Estimates, from a fitted model

# ML-estimated Poisson's ratio ν; ML-estimated ΔH_f [eV/at.]; ML-estimated highest optical phonon frequency [cm^-1]
FeAl2 is 0.21, -0.30, 427
CuSnTiO5 is 0.31, -2.15, 795
NbInCr is 0.28, -0.03, 260
Mn3Ag is 0.28, 0.05, 242
Zr0.99Ti0.01C0.94 is 0.19, -1.07, 492
TaCr is 0.35, -0.06, 295
Tl3CoAg3Br3Cl5 is 0.35, -0.83, 247
Al2Rh is 0.27, -0.82, 383